Machine-learning estimates, not calculations

Crystal & Method & Remark & Work of separation per unit area [J/m²] \\
\hline
P-6m2 LiPd(10-10) on P6222 NbGe2(0001) & ML-estimated r²SCAN+rVV10 & - & 3.08 \\
P4/nmm LaOCl(001) on Fm-3m NaCl(100) & ML-estimated r²SCAN+rVV10 & - & 0.42 \\
Cu$_2$CdGeTe$_4$(001) covered by ZrH$_2$(101) & ML-estimated r²SCAN+rVV10 & this method failed a lab check: work of separation & 1.15 \\
R3c BiAlO3(11-20) on P63/mmc LiO(10-10) & ML-estimated r²SCAN+rVV10 & - & 0.53 \\